Machine-learning estimates, not calculations

estimated r2SCAN+rVV10 predicts that Pm-3m TbZn(100) on R-3m Pt2Te3(0001) has a work of separation of 2.1 J/m². estimated r2SCAN+rVV10 gives the tetragonal PtS(101)/tetragonal MgF2(100) interface a work of separation of 0.48 J/m². estimated r2SCAN+rVV10 predicts that the rhombohedral PtTe(0001)/hexagonal ZnS(0001)A interface (remark: this method failed a lab check: work of separation) has a work of separation of 0.26 J/m². estimated r2SCAN+rVV10 gives the orthorhombic Ni2Si(001)/monoclinic Zn3Mo2O9(001) interface (remark: this method failed a lab check: work of separation) a work of separation of 1.14 J/m². estimated r2SCAN+rVV10 gives the rhombohedral LiPb(11-20)/cubic Cu(100) interface a work of separation of 1.93 J/m². estimated r2SCAN+rVV10 gives C2/c Cu6Sn5(001) on Pnma GeS(001) (remark: this method failed a lab check: work of separation) a work of separation of 0.79 J/m². estimated r2SCAN+rVV10 gives the orthorhombic Sr2Ge(100)/trigonal Li2ZrF6(10-11) interface a work of separation of 0.43 J/m². estimated r2SCAN+rVV10 predicts that the cubic ScSe(100)/tetragonal WO3(001) interface (remark: this method failed a lab check: work of separation) has a work of separation of 1.35 J/m². estimated r2SCAN+rVV10 gives the tetragonal FePt(101)/tetragonal NbGa3(001) interface a work of separation of 3.71 J/m². estimated r2SCAN+rVV10 gives the zircon-type ZrSiO4(101)–Au(111) interface (remark: this method failed a lab check: a work of adhesion's change between two substrates) a work of separation of 0.9 J/m². estimated r2SCAN+rVV10 gives the cubic Pd3Sn(111)/trigonal Sc2C(0001) interface a work of separation of 3.48 J/m². estimated r2SCAN+rVV10 predicts that the cubic Cr3Si(111)/orthorhombic Cu2MgSiSe4(110) interface (remark: this method failed a lab check: work of separation) has a work of separation of 2.01 J/m². estimated r2SCAN+rVV10 gives the cubic TiRe(111)/cubic ThRh3(111) interface a work of separation of 4.32 J/m². estimated r2SCAN+rVV10 predicts that the tetragonal TiH2(112)/cubic CoSi(100) interface has a work of separation of 2.59 J/m². estimated r2SCAN+rVV10 gives the cubic Yb(110)/cubic NbC(100) interface a work of separation of 1.65 J/m². estimated r2SCAN+rVV10 predicts that the zircon-type ZrSiO4(101)–Ti(0001) interface (remark: this method failed a lab check: a work of adhesion's change between two substrates) has a work of separation of 2.48 J/m². estimated r2SCAN+rVV10 predicts that the orthorhombic ZrO2(100)/tetragonal ThSiO4(110) interface has a work of separation of 1.76 J/m². estimated r2SCAN+rVV10 predicts that the hexagonal TiB2(10-11)/cubic GaAs(110) interface (remark: this method failed a lab check: work of separation) has a work of separation of 1.57 J/m². estimated r2SCAN+rVV10 gives the tetragonal Hf2Si(001)/cubic ScN(100) interface (remark: this method failed a lab check: work of separation) a work of separation of 2.63 J/m². estimated r2SCAN+rVV10 predicts that the tetragonal WSi2(001)/orthorhombic BeSiN2(100) interface (remark: this method failed a lab check: work of separation) has a work of separation of 2.42 J/m². estimated r2SCAN+rVV10 gives the tetragonal Ti2N(210)/hexagonal Ti3SiC2(0001) interface a work of separation of 4.49 J/m². estimated r2SCAN+rVV10 predicts that Pm-3m ScPt3(100) on Ccce AuSn4(010) has a work of separation of 2.83 J/m². estimated r2SCAN+rVV10 gives the cubic Mo3Ga(100)/cubic Tl2PtCl6(100) interface (remark: this method failed a lab check: work of separation) a work of separation of 1.83 J/m². estimated r2SCAN+rVV10 gives the cubic Nb(100)/rhombohedral LiRhO2(10-14) interface (remark: this method failed a lab check: work of separation) a work of separation of 3.8 J/m². estimated r2SCAN+rVV10 gives P21212 Pd7Se4(010) on I4/mcm Ir3Si(001) a work of separation of 2.95 J/m². estimated r2SCAN+rVV10 predicts that the cubic Mo3Si(100)/cubic K2PtCl6(100) interface (remark: this method failed a lab check: work of separation) has a work of separation of 1.66 J/m². estimated r2SCAN+rVV10 gives the cubic NbIr3(110)/cubic SrTiO3(110) interface (remark: this method failed a lab check: work of separation) a work of separation of 2.39 J/m². estimated r2SCAN+rVV10 gives the monoclinic CoGe(110)/hexagonal AuSn(10-11) interface a work of separation of 2.25 J/m². estimated r2SCAN+rVV10 gives the hexagonal Re(10-11)/tetragonal TaO2(101) interface a work of separation of 3.84 J/m². estimated r2SCAN+rVV10 predicts that P63/mmc LaSeF(0001) on P63/mmc WS2(0001) has a work of separation of 0.23 J/m². estimated r2SCAN+rVV10 predicts that the hexagonal Lu(10-11)/hexagonal Re(0001) interface has a work of separation of 3.87 J/m². estimated r2SCAN+rVV10 predicts that the cubic LaBi(100)/tetragonal CdZnTe2(100) [zincblende (110)] interface (remark: this method failed a lab check: work of separation) has a work of separation of 0.53 J/m².